All results below come from a machine-learned surrogate that estimates what the named method would give; none is a calculation or measurement. Some random noise has been added.

Next is the Mg_Si substitutional defect at the interface that Si(001) forms with amorphous Hf0.5Zr0.5O1.45N0.36 (remark: an idealized interface; a learned potential made the glass), where ML-r2SCAN puts the minimum segregation energy (interface minus semiconductor interior, at the most favourable site) at about -2.0 eV.
The trapping energy (energy released when the neutral cluster binds one more neutral interstitial) for one Mn atom in an interstitial position attached to a vacancy with one B on neighbouring lattice sites in silicon, according to ML-HSE06, is 3.97 eV.
Method: ML-HSE06; property: neutral binding energy (referenced to the two isolated neutral defects, positive if pairing is favoured); structure: a complex of substitutional Bi and a single N atom replacing Si at nearest-neighbour separation in silicon; value: about 1.8 eV.
For one Al atom in an interstitial position bound to the vacancy-dopant cluster As2V in silicon (remark: all defects neutral), ML-HSE06 gives the incremental interstitial binding energy as 5.28 eV.
